Machine-learning estimates, not calculations

orthorhombic Ca3VN3 (001)/tetragonal Ca3BN3 (110) | ML-predicted r2SCAN+rVV10 | work of separation 1.79 J/m²
tetragonal PtS (101)/tetragonal ZnP2 (001) | ML-predicted r2SCAN+rVV10 | work of separation 1.22 J/m²
cubic Ca (110)/tetragonal Ni3P (101) | ML-predicted r2SCAN+rVV10 | work of separation 2.72 J/m²
cubic YZn (111)/orthorhombic Zr3AlN (001) | ML-predicted r2SCAN+rVV10 | work of separation 2.64 J/m²
Pnma CoB(001) on Cmcm ScGe(001) | ML-predicted r2SCAN+rVV10 | work of separation 3.38 J/m²
Cr (110)–CdF2 (110) interface | ML-predicted r2SCAN+rVV10 (remark: this method failed a lab check: a work of adhesion's change between two substrates) | work of separation 2.32 J/m²
cubic C (111)/cubic Xe (110) | ML-predicted r2SCAN+rVV10 | work of separation 0.26 J/m²
R-3m Ca2Pt3O8(0001) on R-3c GaF3(01-12) | ML-predicted r2SCAN+rVV10 | work of separation 0.72 J/m²